- O5PdRb2Te [Cmcm], H interstitial defect (H(i)), in the growth limit that most favours this defect: ML-r2SCAN with HSE06 band edges (remark: further charges may be stable) formation energy with Fermi level at valence band top (charge +1) -0.70 eV
- Ba3In2O6 [I4/mmm], C on In's site, in the growth that favours it most: ML-r2SCAN with HSE06 band edges (remark: further charges may be stable) formation energy with Fermi level at valence band top (charge +1) -0.04 eV
- ZnAl4As4Se [R3m], interstitial H, in the growth that favours it most: ML-r2SCAN with HSE06 band edges (remark: further charges may be stable) formation energy with Fermi level at valence band top (charge +1) 0.95 eV
- KY3F10 [Fm-3m], Ba on K's site, in the growth that favours it most: ML-r2SCAN with HSE06 band edges (remark: further charges may be stable) formation energy with Fermi level at valence band top (charge +1) -5.85 eV
- Bi12O20Sn [I23], F substitutional on O (FO), in the growth limit that most favours this defect: ML-r2SCAN with HSE06 band edges (remark: further charges may be stable) formation energy with Fermi level at valence band top (charge +1) -1.95 eV
- Ag2BeS4Si [I-4], O substitutional on S (OS), in the growth limit that most favours this defect: ML-r2SCAN with HSE06 band edges (remark: further charges may be stable) formation energy with Fermi level at valence band top (charge +1) 1.43 eV
- Se3Y2 [Fddd], F substitutional on Se (FSe), in the growth limit that most favours this defect: ML-r2SCAN+rVV10 with HSE06 band edges (remark: further charges may be stable) formation energy with Fermi level at valence band top (charge +1) -0.61 eV
- wurtzite-stannite Cu2MgS4Si, Gd substitutional on Mg (GdMg), in the growth limit that most favours this defect: ML-r2SCAN with HSE06 band edges (remark: further charges may be stable) formation energy with Fermi level at valence band top (charge +1) 0.11 eV
- Ba2O4Zr [I4/mmm], H interstitial defect (H(i)), in the growth limit that most favours this defect: ML-r2SCAN with HSE06 band edges (remark: further charges may be stable) formation energy with Fermi level at valence band top (charge +1) -1.65 eV
- In2SSe2 [I41md], H interstitial defect (H(i)), in the growth limit that most favours this defect: ML-r2SCAN+rVV10 with HSE06 band edges (remark: further charges may be stable) formation energy with Fermi level at valence band top (charge +1) -0.06 eV
- MgRb2SiTe4 [I-42m], F substitutional on Te (FTe), in the growth limit that most favours this defect: ML-r2SCAN+rVV10 with HSE06 band edges (remark: further charges may be stable) formation energy with Fermi level at valence band top (charge +1) 0.71 eV
- BiPt2SbTi2 [Pm], O substitutional on Sb (OSb), in the growth limit that most favours this defect: ML-r2SCAN with HSE06 band edges (remark: further charges may be stable) formation energy with Fermi level at valence band top (charge +1) 5.21 eV
- Bi2Cr6O21 [P-1], Cl on O's site, in the growth that favours it most: ML-r2SCAN with HSE06 band edges (remark: further charges may be stable) formation energy with Fermi level at valence band top (charge +1) -0.82 eV
- F6PdRb2 [Fm-3m], H interstitial defect (H(i)), in the growth limit that most favours this defect: ML-r2SCAN with HSE06 band edges (remark: further charges may be stable) formation energy with Fermi level at valence band top (charge +1) -1.64 eV
- Nd10S19 [P42/n], F substitutional on S (FS), in the growth limit that most favours this defect: ML-r2SCAN with HSE06 band edges (remark: further charges may be stable) formation energy with Fermi level at valence band top (charge +1) 0.53 eV
- P2S6Zn [C2/c], F substitutional on S (FS), in the growth limit that most favours this defect: ML-r2SCAN with HSE06 band edges (remark: further charges may be stable) formation energy with Fermi level at valence band top (charge +1) -0.25 eV
- AsBBa3O3 [P63/mmc], F substitutional on O (FO), in the growth limit that most favours this defect: ML-r2SCAN with HSE06 band edges (remark: further charges may be stable) formation energy with Fermi level at valence band top (charge +1) 0.16 eV
- AgInS4Zn2 [I-42m], Cl substitutional on S (ClS), in the growth limit that most favours this defect: ML-r2SCAN with HSE06 band edges (remark: further charges may be stable) formation energy with Fermi level at valence band top (charge +1) -0.46 eV
- ordered In0.5Ga0.5P [P3m1], Si substitutional on In (SiIn), in the growth limit that most favours this defect: ML-r2SCAN with HSE06 band edges (remark: further charges may be stable) formation energy with Fermi level at valence band top (charge +1) -0.62 eV
- S2SeZn3 [Cc], N substitutional on S (NS), in the growth limit that most favours this defect: ML-r2SCAN with HSE06 band edges (remark: further charges may be stable) formation energy with Fermi level at valence band top (charge +1) 3.23 eV
- LuSc3O6 [C2], N on O's site, in the growth that favours it most: ML-r2SCAN with HSE06 band edges (remark: further charges may be stable) formation energy with Fermi level at valence band top (charge +1) 0.73 eV
- BaMo4O16P2 [I-42m], C substitutional on O (CO), in the growth limit that most favours this defect: ML-r2SCAN with HSE06 band edges (remark: further charges may be stable) formation energy with Fermi level at valence band top (charge +1) 2.41 eV
- S3Zr [P21/m], N substitutional on S (NS), in the growth limit that most favours this defect: ML-r2SCAN+rVV10 with HSE06 band edges (remark: further charges may be stable) formation energy with Fermi level at valence band top (charge +1) 2.00 eV
- SZn [F-43m], Cl substitutional on S (ClS), in the growth limit that most favours this defect: ML-r2SCAN with HSE06 band edges (remark: further charges may be stable) formation energy with Fermi level at valence band top (charge +1) -1.47 eV